Surrogate-model predictions for known or invented materials:

Task: estimate the ML-DFT-HSE06 result for Pr(SO3)F [P21/c].
Answer: ρ_calc 4.7 g/cm3